Estimates from a network trained on simulations for materials that may not exist (not calculations).

formula, space group, case, method, remark, result
In0.4375Ga0.5625As0.9375Sb0.0625/AlSb0.3125As0.6875 heterostructure grown on InP(110), -, -, ML-HSE06 + SOC, this method failed a lab check, VBM of In0.4375Ga0.5625As0.9375Sb0.0625 relative to AlAs0.6875Sb0.3125 0.2 eV
RaHfN2, P4/nmm, interstitial Ra, ML-hybrid DFT (HSE06), further charges may be stable, (+/0) CTL above the VBM 2.2 eV
Al (111)–1L-SnSe2 interface, -, -, ML-r²SCAN+rVV10, -, work of separation without relaxation 4.9 J/m^2
a-Al0.67Hf0.17Nb0.16Ox, -, -, ML-r²SCAN+rVV10, a learned potential made the glass, volumetric mass density 4.9 g/cm^3
Ge0.625Si0.375/Ge heterostructure grown on Si0.3125Ge0.6875(001), -, -, ML-HSE06 + SOC, this method failed a lab check, CBM of Ge relative to Si0.375Ge0.625 0.2 eV
Hg0.4375Mg0.5625Te/Hg0.375Cd0.625Se0.5625Te0.4375 on CdTe(110), -, -, ML-HSE06 + SOC, this method failed a lab check, CBM of Hg0.375Cd0.625Se0.5625Te0.4375 relative to Hg0.4375Mg0.5625Te -0.9 eV
RbK2GdNb2O8, P-3m1, "(01-12) surface, from the bulk band edges", ML-hybrid DFT (HSE06), -, ionization potential (IP) 7.0 eV
MoIr3/c-BN (001) Schottky contact, -, -, ML-r²SCAN with HSE06 band edges, this method failed a lab check, Ec − EF at the interface 3.6 eV
a-AlHfTaOx (Al:Hf:Ta = 85:9:6), -, -, ML-r²SCAN+rVV10, a learned potential made the glass, Young's modulus (Y) 159 GPa
Tc3Ag on amorphous HfO2, -, -, ML-DFT (r2SCAN), a learned potential made the glass, ideal work of separation with unrelaxed surfaces 1.2 J/m^2
YKO2, P1, -, ML-DFT (r2SCAN), -, estimated energy band gap 4.0 eV
Sr2Cu2CeS5, C2/m, -, ML-DFT (r2SCAN), -, static k value 17
MgS/Al0.125Ga0.875As0.875Sb0.125 heterostructure grown on GaP(001), -, -, ML-HSE06 + SOC, this method failed a lab check, VBM of MgS relative to Al0.125Ga0.875As0.875Sb0.125 -2.5 eV
LiMg10In3N10, P212121, -, ML-DFT (r2SCAN), -, ion-clamped dielectric constant 5.7
amorphous Li88Al12 oxynitride with 35% N, -, -, ML-r²SCAN with HSE06's shift, a learned potential made the glass; this method failed a lab check, estimated Eg (Tauc) 3.7 eV
Ba14Sr2SiPd7, Pnma, -, ML-r²SCAN+rVV10, -, bulk modulus K 20 GPa
amorphous Ni59Al41 oxide, -, -, ML-r²SCAN with HSE06's shift, a learned potential made the glass; this method failed a lab check, estimated Eg (Tauc) 4.2 eV
AuGa2/ZnO (0001) Schottky contact, -, -, ML-r²SCAN with HSE06 band edges, this method failed a lab check, Ec − EF at the interface -0.2 eV
amorphous Ho0.9Ti0.1O1.55 on 4H-SiC, -, -, ML-r²SCAN with hybrid band edges, a learned potential made the glass; this method failed a lab check; 4f levels left out, electron tunneling barrier 0.1 eV
Zn4Al3Th, P4/mmm, -, ML-DFT (r2SCAN), -, intraband plasma frequency 4.1 eV
In2KFrBr8, Pm, -, ML-r²SCAN+rVV10, -, estimated energy band gap 3.4 eV
Sr4Ba2As3S2, P-4m2, -, ML-r²SCAN+rVV10, -, estimated energy band gap 0.0 eV
"a-Ge–As–S (8 at.% Ge, 43 at.% As and 49 at.% S)", -, -, ML-r²SCAN with HSE06's shift, a learned potential made the glass; this method failed a lab check, estimated Eg (Tauc) 1.8 eV
a-Si–As (62 at.% Si and 38 at.% As), -, -, ML-r²SCAN+D3, a learned potential made the glass, formation energy E_f -0.3 eV per atom
Gd3B2Au5S3O7 (110), C2/c, -, ML-DFT (r2SCAN), -, ionization potential (IP) 5.3 eV
MoPb2O6, P21/c, -, ML-DFT (r2SCAN), -, formation energy -1.5 eV per atom
C8H8O2, P-1, -, ML-r²SCAN+rVV10, -, me* 4 m_e
Sn4Ge12Se12S3O (11-1), P-1, from the bulk band edges, ML-r²SCAN+rVV10, -, ionization potential (IP) 5.2 eV
FeCaBaTe3, Cmcm, -, ML-hybrid DFT (HSE06), -, ion-clamped dielectric constant 6.9
CaPdSb, I41md, -, ML-DFT (r2SCAN), -, formation energy -1.0 eV per atom
Lu2Ge2O7, C2/m, -, ML-DFT (r2SCAN), -, ion-clamped dielectric constant 3.4
C2H8Al2O8V2, P21/c, -, ML-r²SCAN+rVV10, without LO-TO splitting, highest phonon wavenumber at q = 0 (without LO–TO splitting) 3658 cm^-1